Machine-learning estimates for real and hypothetical materials

FeCoTeO6 (C2/c), at 300 K by ML-r²SCAN → percentage contribution of four-phonon processes to the scattering of heat-carrying phonons 3.50
Ra₃Cr₂MoO₉ (P6₃/mmc, no. 194), for T = 300 K by ML-r2SCAN+U → percentage contribution of four-phonon processes to the scattering of heat-carrying phonons 4.29
VFe₃Cu₂O₉ (Cm, no. 8), for T = 300 K by ML-r²SCAN → percentage contribution of four-phonon processes to the scattering of heat-carrying phonons 11.6
FeScO₃ (P6₃/mmc, no. 194), for T = 300 K by ML-r2SCAN+U → percentage contribution of four-phonon processes to the scattering of heat-carrying phonons 4.93
K₇Mn₄F₁₅ (I4/mmm, no. 139), for T = 300 K by ML-r2SCAN+U → percentage contribution of four-phonon processes to the scattering of heat-carrying phonons 24.2
CdMnGa₄S₈ (P4̄, no. 81), for T = 300 K by ML-r2SCAN+rVV10 → percentage contribution of four-phonon processes to the scattering of heat-carrying phonons 9.0
Mg₂Ca₂P₂O (I4/mmm, no. 139), for T = 300 K by ML-r²SCAN → percentage contribution of four-phonon processes to the scattering of heat-carrying phonons 9.2
ErFeO₃ orthoferrite, for T = 300 K by ML-r2SCAN+U → percentage contribution of four-phonon processes to the scattering of heat-carrying phonons 8.9
tarbuttite (Zn₂(PO₄)(OH)), for T = 300 K by ML-r²SCAN → percentage contribution of four-phonon processes to the scattering of heat-carrying phonons 15.8
Rb2BiWO4(AsO4) (Ibca), at 300 K by ML-r²SCAN → percentage contribution of four-phonon processes to the scattering of heat-carrying phonons 23.1
Sr3Ni11C12O40 (P-31m), at 300 K by ML-r²SCAN → percentage contribution of four-phonon processes to the scattering of heat-carrying phonons 13.3
Ba₂ZnW₃O₁₂ (F4̄3m, no. 216), for T = 300 K by ML-r²SCAN → percentage contribution of four-phonon processes to the scattering of heat-carrying phonons 13.4